Learned estimates of DFT results for known or invented materials.

Compound	Space group	Theory	Result
ZnAgVO4	Pnma	ML-r²SCAN	electronic dielectric constant 4.79
CuGa₃O₆	#148	ML-r²SCAN	electronic dielectric constant 6.39
O₉Po₂Si₂Sr	#121	ML-r²SCAN	electronic dielectric constant 4.16
N2O4	Im-3	ML-HSE06	electronic dielectric constant 2.42
Sr2ZrTiSn2O10	P-1	ML-HSE06	electronic dielectric constant 3.77
BaF₈MnSn₂	#2	ML-r2SCAN+U and HSE06	electronic dielectric constant 2.80
GeHfO₈Ti₂	#5	ML-r²SCAN	electronic dielectric constant 5.38
EuFMgSb	#71	ML-HSE06	electronic dielectric constant 6.86
AlF₉Ni₃	#62	ML-HSE06	electronic dielectric constant 2.25
La2BiAsO6	Cmc21	ML-HSE06	electronic dielectric constant 4.11
B₂Ba₂CaO₆	#12	ML-HSE06	electronic dielectric constant 3.06
CaMgO₆PbW	#4	ML-HSE06	electronic dielectric constant 4.59
CaPbV2O7	P-1	ML-r2SCAN+U and HSE06	electronic dielectric constant 4.09
K6NaCu7Te7	P63/m	ML-r2SCAN and r2SCAN+rVV10	electronic dielectric constant 6.29
Li2Mg2RuH8	Pbam	ML-r²SCAN	electronic dielectric constant 4.02
AlMg₂N₄Sb	#31	ML-HSE06	electronic dielectric constant 4.57
Li₂NdTe₄Y	#10	ML-r²SCAN	clamped-ion permittivity ε∞ computed with the r2SCAN functional 7.59
AlO₄V	#82	ML-r²SCAN	electronic dielectric constant 2.50
K₂Na₃O₁₀P₅	#33	ML-r²SCAN	clamped-ion permittivity ε∞ computed with the r2SCAN functional 2.54
Mo₄O₂₄Pr₃Tl₃W₂	#2	ML-r²SCAN	clamped-ion permittivity ε∞ computed with the r2SCAN functional 3.77
AsBrCdSe₂	#12	ML-r²SCAN	clamped-ion permittivity ε∞ computed with the r2SCAN functional 8.7
B₃Cd₂La₃N₁₀Zr₂	#4	ML-r²SCAN	clamped-ion permittivity ε∞ computed with the r2SCAN functional 6.79
BiFeISe₂	#12	ML-HSE06	electronic dielectric constant 9.2
O₈Rb₃ScV₂	#164	ML-HSE06	electronic dielectric constant 3.18